According to ML-r²SCAN, CoPd2Sc4 (C2/m) has a reflectivity at 550 nm of 47.7 %.
At the ML-PBEsol+U level, BaCr3MnO14Se4 (R-3m) shows a frequency of the strongest IR mode of 639 cm^-1.